These calculated values have been blurred a little, so none is exact

{"formula": "α-quartz silica", "sg": "P3₂21", "case": "defect pair of a substitutional S impurity at the O site and a substitutional C impurity at the O site", "xc": "approximate HSE06", "remark": "C_O–S_O(+3) may not be converged; the host may rearrange around C_O–S_O(+2)", "transition level above valence band (+3/+2) [eV]": 0.19}
{"formula": "HfO2", "sg": "Pca21", "case": "Si on Hf's site next to interstitial O", "xc": "approximate HSE06", "binding energy (positive if they attract) (Si_Hf(+1) + O_i(0) → Si_Hf–O_i(+1)) [eV]": 0.76}
{"formula": "HZO", "sg": "Pc", "case": "substitutional Y impurity at the Hf site, ordered alloy phase", "xc": "approximate HSE06", "transition level above valence band (0/-1) [eV]": 1.05}
{"formula": "4H-silicon carbide", "case": "defect pair of a Si vacancy and a substitutional vanadium impurity at the Si site", "xc": "approximate HSE06", "remark": "vanadium_Si–v_Si(-4) may not be converged; vanadium_Si–v_Si can rearrange into a lower defect", "transition level above valence band (-3/-4) [eV]": 3.34}
{"formula": "aluminum nitride", "case": "defect pair of a substitutional Ca impurity at the Al site and a substitutional C impurity at the N site", "xc": "approximate HSE06", "remark": "C_N–Ca_Al(+4) may not be converged", "binding energy (positive if they attract) (C_N(+3) + Ca_Al(+1) → C_N–Ca_Al(+4)) [eV]": 3.63}
{"formula": "zinc-blende SiGe", "sg": "F4̄3m", "case": "defect pair of a substitutional P impurity at the Si site and a substitutional As impurity at the Si site, ordered alloy phase", "xc": "approximate HSE06", "remark": "As_Si–P_Si(+1) can rearrange into a lower defect; As_Si–P_Si can rearrange into a lower defect; P_Si(+1) can rearrange into a lower defect", "binding energy (positive if they attract) (As_Si(+1) + P_Si(+1) + e⁻ → As_Si–P_Si(+1)) [eV]": -0.15}
{"formula": "CuAu-I ordered InGaAs2", "sg": "P-4m2", "case": "Sn on In's site next to a vacancy of In, an ordered alloy", "xc": "approximate HSE06", "remark": "Sn_In–v_In can rearrange into a lower defect", "transition level above valence band (-1/-2) [eV]": 0.51}
{"formula": "bixbyite indium oxide", "case": "Zrᵢ migration, net charge +4", "xc": "approximate r2SCAN", "remark": "In r2SCAN a form with the displaced host atom further from the guest, or the host further rearranged, lies up to 0.8 eV below the lowest compact form; The lowest form's or the saddle's largest moves, in the smaller cell and then in HSE06, add up to over 0.8 Å, so HSE06's value is less sure", "migration barrier (in all three dimensions) [eV]": 1.26}
{"formula": "gallium nitride", "case": "defect pair of a Ga vacancy and a substitutional Sc impurity at the Ga site", "xc": "approximate HSE06", "remark": "Sc_Ga–v_Ga can rearrange into a lower defect", "transition level above valence band (-1/-2) [eV]": 1.98}
{"formula": "aluminum arsenide", "case": "defect pair of a substitutional Te impurity at the As site and a substitutional Si impurity at the Al site", "xc": "approximate HSE06", "binding energy (positive if they attract) (between neutral defects) [eV]": 1.42}
{"formula": "m-zirconia", "case": "defect pair of a substitutional Ga impurity at the Zr site and a substitutional C impurity at the O site", "xc": "approximate HSE06", "remark": "the host may rearrange around C_O–Ga_Zr(+5); C_O–Ga_Zr(+5) may not be converged", "transition level above valence band (+5/+3) [eV]": 2.02}
{"formula": "rutile germanium dioxide", "case": "Caᵢ migration, doubly positive", "xc": "approximate HSE06", "migration barrier (along [0 0 1]) [eV]": 0.02}
{"formula": "fluorite-type calcium fluoride", "case": "Znᵢ migration, net charge 0", "xc": "approximate HSE06", "migration barrier (in all three dimensions) [eV]": 0.75}
{"formula": "magnesium oxide", "case": "defect pair of a Mg vacancy and a substitutional Ga impurity at the Mg site", "xc": "approximate HSE06", "transition level above valence band (0/-1) [eV]": 0.55}
{"formula": "zinc-blende GaAs", "sg": "F-43m", "case": "As on Ga's site next to Te on As's site", "xc": "approximate HSE06", "remark": "at or just beyond a band edge in HSE06", "transition level above valence band (+2/+1) [eV]": 0.52}
{"formula": "rutile titanium dioxide", "case": "migration of the Sn_Ti–V_Ti pair, net charge -4", "xc": "approximate r2SCAN", "migration barrier (along [0 0 1]) [eV]": 2.21}
{"formula": "alpha-Al2O3", "sg": "R-3c", "case": "Ga on Al's site next to Y on Al's site", "xc": "approximate HSE06", "binding energy (positive if they attract) (Ga_Al(0) + Y_Al(0) → Ga_Al–Y_Al(0)) [eV]": 0.42}
{"formula": "SnO2", "sg": "P42/mnm", "case": "Cr migration by the interstitial mechanism, rutile, charge +3, unpaired electrons: 3", "xc": "approximate HSE06", "remark": "By the program's test, r2SCAN's top is a crossing of two electronic states, and not a smooth saddle", "migration barrier (along [0 0 1]) [eV]": 1.34}
{"formula": "zinc-blende ZnS", "sg": "F4̄3m", "case": "defect pair of a S vacancy and a substitutional Cl impurity at the S site", "xc": "approximate HSE06", "remark": "the host may rearrange around Cl_S–v_S(0); the host may rearrange around Cl_S–v_S(-1)", "transition level above valence band (0/-1) [eV]": 2.95}
{"formula": "wurtzite beryllium oxide", "case": "defect pair of an O vacancy and a substitutional F impurity at the O site", "xc": "approximate HSE06", "binding energy (positive if they attract) (F_O(+1) + v_O(+2) → F_O–v_O(+3)) [eV]": -1.47}
{"formula": "h-BN", "sg": "P63/mmc", "case": "Si on B's site", "xc": "approximate HSE06", "transition level above valence band (+1/0) [eV]": 3.08}
{"formula": "La2O3", "sg": "P-3m1", "case": "B migration by the interstitial mechanism, hexagonal, charge -1, unpaired electrons: 2", "xc": "approximate HSE06", "remark": "If the spin changes on the way, to 0 unpaired electrons, the barrier in r2SCAN could be as low as 1.32 eV; If the spin changes on the way, to 0 unpaired electrons, the barrier in HSE06 could be as low as 1.39 eV", "migration barrier (within the (0 0 1) plane) [eV]": 2.05}
{"formula": "β-gallium oxide", "sg": "C2/m", "case": "defect pair of a substitutional Zr impurity at the Ga site and a substitutional Zr impurity at the Ga site", "xc": "approximate HSE06", "binding energy (positive if they attract) (Fermi level at mid-gap) [eV]": 0.07}
{"formula": "rhombohedral lanthanum aluminate", "case": "defect pair of an Al vacancy and a substitutional N impurity at the O site", "xc": "approximate HSE06", "remark": "N_O–v_Al(+5) may not be converged; the host may rearrange around v_Al(+2); a lower state of v_Al(+2) may be missing", "binding energy (positive if they attract) (N_O(+3) + v_Al(+2) → N_O–v_Al(+5)) [eV]": 6.98}